Properties predicted by machine learning (not calculations):

We ran ML-r2SCAN+U on FeMnMo3O8 (space group P6_3mc) and found that its predicted bandgap energy is 1.50 eV.
When Be5Se4S (space group P3m1) is calculated with ML-hybrid DFT (HSE06), the optical dielectric constant is 5.37.
We ran ML-r2SCANh on K2TaVCl8O2 (space group P1) (remark: without LO-TO splitting) and found that its highest Γ-point phonon frequency is 987 1/cm.
When a neutral Se vacancy in Y7As3Se6 (space group C2/m) (Se-rich) is calculated with ML-r2SCAN+rVV10, the formation energy E_f is 4.27 eV.
We ran ML-r2SCAN with hybrid band edges on amorphous Y0.7Si0.3ON0.43 on GaN (remark: a learned potential made the glass; this method failed a lab check) and found that its barrier height for electrons going from GaN to Y0.7Si0.3O1N0.43 is 1.63 eV.
We ran ML-r2SCAN+rVV10 with HSE06 band edges on CsF (100) with a δ-NbN (100) overlayer (remark: this method failed a lab check) and found that its φBn is 0.84 eV.
When the HfSiS/monolayer arsenene contact is calculated with ML-r2SCAN+rVV10, the energy per unit area to separate the interface into unrelaxed slabs is 0.27 J m-2.
We ran ML-DFT (r2SCAN) on FeGe on BeTe(110) and found that its interfacial energy γ is 1.67 J m-2.